compound & symmetry & functional & result \\
\hline
nickel cobalt vanadium oxide (NiCoV₄O₁₂) & C2, monoclinic & ML-HSE06, on the structure from r²SCAN+U & electronic permittivity 4.08 \\
ReTeSCl4 & I-4 & ML-vdW-DF3-opt2 & formation energy -0.66 eV/atom \\